# Output of a DFT surrogate for materials that may not exist (not first-principles results)

According to ML-r2SCAN meta-GGA, the (201) surface of CeIrAl (Pnma, #62) has a work function of 3.10 eV. According to ML-HSE06 hybrid DFT, N_i in Sr2NpN3 (Cmc2_1, #36) (remark: further charges may be stable) has a transition level above valence band (+1/0) of 0.58 eV. According to ML-r2SCAN meta-GGA, LaRh3Si7 (R-3c) has an estimated band gap of 0.00 eV. At the ML-r2SCAN, quasi-harmonic to first order level, Lu4B3C4 (P-1, #2) shows a mean linear thermal expansion at 300 K by r2SCAN of 6.4 10⁻⁶/K. At the ML-r2SCAN+rVV10 level, P6/mmm TaB2(10-11) on P63/mmc MoSe2(0001) (remark: this method failed a lab check) shows a work of separation of 0.61 J/m². According to ML-r2SCAN with HSE06 band edges, ZnO(10-10) with a NbRh overlayer (remark: this method failed a lab check) has an electron barrier of -0.15 eV. According to ML-HSE06 hybrid DFT, Ba5H13C5NO (P1, #1) has an estimated band gap of 3.27 eV. At the ML-r2SCAN meta-GGA level, CoNiP4 (P2/m, #10) shows an estimated band gap of 0.00 eV. According to ML-HSE06 hybrid DFT, Si_Ga in ZnGa2Se4 (I-4, #82) (remark: further charges may be stable) has a transition level above valence band (+1/0) of 2.40 eV. According to an ML model of a dielectric-dependent hybrid + SOC, the Ba0.5Sr0.5Sn0.5Ti0.5O3/CaHfxTi1−xO3 (x = 0.25) interface on KNbO3(001) (remark: this method failed a lab check) has an electron barrier from the first layer into the second of -0.98 eV. At the ML-r2SCAN meta-GGA level, the a-HfO2/largely disordered Mo3Cr interface, with 2 interfacial O atoms per nm² (remark: a learned potential made the glass) shows a unrelaxed work of separation of 2.78 J/m². According to ML-HSE06 + SOC, the InAs/GaAs1−xSbx (x = 0.5) interface on InP(110) (remark: this method failed a lab check) has a hole barrier from the first layer into the second of -0.18 eV.